- AcInBiSb [P21/m]: ML-r2SCAN Drude plasma energy ħΩ_p 1.6 eV
- Ho$_2$Co$_{12}$P$_7$ [P-6]: ML-r2SCAN Drude plasma energy ħΩ_p 1.4 eV
- CaAg8Zn3 [P3m1]: ML-r2SCAN Drude plasma energy ħΩ_p 5.6 eV
- CsZn15NiGe2Te15Se6 [I-4m2]: ML-r2SCAN+rVV10 Drude plasma energy ħΩ_p 0.9 eV